Estimates only: a machine-learned model predicted what each named method would give, and no value below is a calculation or measurement. Some random noise has been added.

We consider the Au(111)/HfN(110) interface with 4.9 atoms of B per square nanometre (remark: this method has passed no lab check, and failed one on pairs that react), for which the estimated r²SCAN+rVV10 relaxed separation energy per unit area is about 3.4 J/m2.
Property: minimum segregation energy (interface minus semiconductor interior, at the most favourable site); system: In substituting for Si located at the SiGe(110)/Re (hcp) boundary (remark: an idealized interface); estimated DFT-r2SCAN value: -1.1 eV.
Applied to the Au–B complex (Auᵢ–B_Si) in zinc-blende Si₀.₅Ge₀.₅ (an ordered alloy), estimated DFT-HSE06 gives the binding energy (positive if they attract) (between neutral defects) as 0.6 eV.
Based on estimated DFT-HSE06, the binding energy Eb (neutral defects, isolated defects minus complex) for a carbon–boron defect pair (C_Ge–Bᵢ) in zinc-blende Si₀.₅Ge₀.₅ (F4̄3m, an ordered alloy) is estimated at about 2.42 eV.
In this work, the full dissociation energy (cost of separating the cluster into a vacancy and individual dopants, all neutral) for a single ZnB3V defect in α-germanium at the estimated DFT-HSE06 level is 1.3 eV.
For a system consisting of ErSi (CrB type) on Si(110) with a substitutional Be atom at the interface (remark: an idealized interface), the estimated DFT-r2SCAN interfacial segregation energy is -2.27 eV.
In the estimated DFT-HSE06 description of the nearest-neighbour configuration of a vacancy left by a missing W atom and one B atom adsorbed on the sheet in single-layer WS₂, the neutral-pair binding energy is 4.3 eV.
At the estimated DFT-HSE06 level, the E<sub>b</sub> (neutral defects, energy cost of separating the pair) for the copper–beryllium complex (Cu<sub>Si</sub>–Be<sub>Si</sub>) in Si is 1.38 eV.
For the binding energy (positive if they attract) (between neutral defects) for a pair made of an aluminum interstitial and a tellurium substitutional in cubic diamond (carbon), the estimated DFT-HSE06 value is about 0.5 eV.
Our estimated DFT-r2SCAN estimate of the relaxed interfacial work of separation for Nb(110) bonded to NbB(111) with 4.0e14 atoms/cm² of Ti in between (remark: not checked against measurements) is 3.25 J/m2.
We report the estimated r²SCAN+rVV10 relaxed work of adhesion for the Ag(001)/Ta-ended Ta₂AlC(0001) stack with N at an areal density of 9.2 nm^-2 between the layers (remark: this method has passed no lab check, and failed one on pairs that react) as 1.3 J/m2.
In the case of Cl on O's site next to interstitial Ti in MgO (Fm-3m), the binding energy (positive if they attract) (between neutral defects) from estimated DFT-HSE06 is 0.32 eV.
